ML estimates (not first-principles results).

Crystal & Symmetry & System & Theory & Remark & Result \\
\hline
SrMoO4(112) (scheelite type)–TiN(001) interface & - & - & ML-r2SCAN+rVV10 with HSE06 band edges & - & Schottky barrier height for electrons 0.5 eV \\
CdY on amorphous SiO2 & - & - & ML-r²SCAN & a learned potential made the glass; this method failed a lab check & gate electrode EWF 3.3 eV \\
Hg0.5Mg0.5Se/Hg0.0625Cd0.9375Se on ZnTe(001) & - & - & ML-HSE06 + spin-orbit coupling & this method failed a lab check & ΔE_c (Hg0.0625Cd0.9375Se relative to Hg0.5Mg0.5Se) 0.0 eV \\
Zr on SiGe(001) & - & - & ML-r2SCAN with HSE06 band edges & this method failed a lab check & Schottky barrier height for electrons 0.4 eV \\
Sc2PtAl & R3m, no. 160 & (0001)-oriented surface & ML-RPBE & - & RPBE-calculated nitrogen adsorption energy ΔE_N* -1.7 eV \\
CdFe4As2O12 & R3m & - & ML-r2SCAN+U & - & shear modulus μ 60 GPa \\
non-crystalline tungsten-lanthanum (74 at.% W and 26 at.% La) & - & - & ML-r²SCAN & a learned potential made the glass & formation energy 0.5 eV/atom \\
Al19.7Si14.2Na5.5O60.6 glass & - & - & ML-r²SCAN & a learned potential made the glass & static relative permittivity ε_r 6.2 \\
NaGaGeO4 & I-4, no. 82 & O_{Na} & ML-r2SCAN with HSE06 band edges & further charges may be stable & trap level E_t − E_v (−/0) 2.5 eV \\
amorphous Zn40Ge32In21Hf7 oxide & - & - & ML-r²SCAN & a learned potential made the glass & static relative permittivity ε_r 13 \\
Tb3CuSiS7 & I-42m & (103) surface & ML-r²SCAN & - & surface energy 0.7 J/m2 \\
C15H8ClFO2 & P-1 & - & ML-r2SCAN+rVV10 & without LO-TO splitting & highest Γ-point phonon frequency 3005 cm-1 \\